monoclinic MoSrF₅ (C2/c) | ML-r2SCAN+U | bulk over shear modulus: 3.03
monoclinic Ag₂InZn₄AlS₈ (Cm) | ML-r²SCAN | bulk over shear modulus: 2.81
monoclinic La₄B₂N₅ (C2/m) | ML-r²SCAN | bulk over shear modulus: 1.78
monoclinic ZnCaAsHO₅ (C2/m) | ML-r²SCAN | bulk over shear modulus: 2.18
Ni6In2O (Fm-3m) | ML-r²SCAN | bulk over shear modulus: 2.96
hexagonal CrCaGe₃ (P6₃/mmc) | ML-r²SCAN | bulk over shear modulus: 1.43
rhombohedral Sc₄SbRh₃ (R3̄m) | ML-r²SCAN | bulk over shear modulus: 3.83
Ca2BGa2Sb4 (C2/m) | ML-r2SCAN+rVV10 | bulk over shear modulus: 2.35
tetragonal AsMgF₆ (I4mm) | ML-r²SCAN | bulk over shear modulus: 2.15
orthorhombic Sn₃Na₄K₂Te₉ (Cmc2₁) | ML-r2SCAN+rVV10 | bulk over shear modulus: 2.18
rhombohedral Ni₂Fe₃VAs₆O₂₄ (R3) | ML-r2SCAN+U | bulk over shear modulus: 2.48
orthorhombic yttrium(III) fluoride (Cmcm) | ML-r²SCAN | bulk over shear modulus: 2.13
hexagonal Ir₂Ti₃Si₃ (P6̄2m) | ML-r²SCAN | bulk over shear modulus: 1.93
ZnMnGa4S8 (P-1) | ML-r2SCAN+rVV10 | bulk over shear modulus: 1.67
Sc2GaN (R-3m) | ML-r²SCAN | bulk over shear modulus: 1.53
tetragonal MoTc₄As₄ (I4/m) | ML-r²SCAN | bulk over shear modulus: 1.93